Neural-network predictions for possibly hypothetical materials

With ML-r2SCAN with HSE06 band edges, we obtain for the HfW₂/InGaAs₂(001) metal-semiconductor junction (remark: this method failed a lab check) an electron barrier of -0.12 eV.
With ML-hybrid DFT (HSE06), we obtain for K₃NaVCl₆ (R3̄c) a predicted band gap of 4.29 eV.
Calculations on Cs2Tl8LuAl9Ge10S40 (P-4) with ML-hybrid DFT (HSE06) yield an electronic permittivity of 4.80.
Calculations on the HfScAg (100) surface (I4mm) with ML-DFT (r2SCAN) yield a surface energy of 1.64 J/m².
With an ML model of a dielectric-dependent hybrid+SOC, we obtain for the SrSnO₃/Ba₀.₅Ca₀.₅HfO₃ heterojunction on Ba₀.₅Pb₀.₅SnO₃(001) (remark: this method failed a lab check) an electron barrier from the first layer into the second of 2.11 eV.
With ML-r2SCAN+rVV10, we obtain for Pt(111) bonded to NbC(001) (remark: this method failed a lab check) a work of separation of 3.26 J/m².
With ML-r2SCAN+rVV10, we obtain for I4/mmm TiGa3(001) on P21/c Ba2Bi2O5(100) (remark: this method failed a lab check) a work of separation of 1.29 J/m².
With ML-r2SCAN+rVV10, we obtain for Na(110) bonded to ZrSi₂(001) (remark: this method failed a lab check) a work of separation of 1.16 J/m².
Calculations on the Ti₂Cu₃/c-BN(001) metal-semiconductor junction with ML-r2SCAN with HSE06 band edges (remark: this method failed a lab check) yield an electron barrier of 3.13 eV.
Calculations on BL SbI₃ with ML-r2SCAN+rVV10 (remark: this method failed a lab check) yield a work of separation of 0.192 J/m².
With ML-r2SCAN+rVV10, we obtain for a neutral missing Fe atom (V(Fe)) in Zn₃FeCr₈Se₁₆ (R3m) (in the iron-rich limit) a formation energy of 0.91 eV.
With ML-DFT (r2SCAN), we obtain for the (10-12) surface of Pd2MgZn3 (P-3m1) a surface energy of 1.15 J/m².